Estimated by a model fitted to DFT

TaB$_2$(0001) grown on CoSn(10$\bar{1}$0)
functional: estimated r2SCAN+rVV10
work of separation: 4.41 J/m^2

NbAs$_2$(20$\bar{1}$) grown on Bi(0001)
functional: estimated r2SCAN+rVV10
work of separation: 0.77 J/m^2

cubic NbN(100) grown on Co$_2$B(101)
functional: estimated r2SCAN+rVV10
work of separation: 3.2 J/m^2

Mo$_3$Si(100) grown on IrO$_2$(110)
functional: estimated r2SCAN+rVV10
work of separation: 3.65 J/m^2

Au(110) grown on DyH$_2$(111)
functional: estimated r2SCAN+rVV10
work of separation: 2.41 J/m^2

Pm-3n Nb3Te(100) on I41md NbP(001)
functional: estimated r2SCAN+rVV10
work of separation: 4.15 J/m^2

Au(001)–ZnTiO$_3$(10$\bar{1}$4) interface
functional: estimated r2SCAN+rVV10
remark: this method failed a lab check: a work of adhesion's change between two substrates
work of separation: 0.78 J/m^2

La(001) on Pd2Si(10−11) (Fe2P structure)
functional: estimated r2SCAN+rVV10
remark: this method has passed no lab check, and failed one on pairs that react
work of separation: 3.03 J/m^2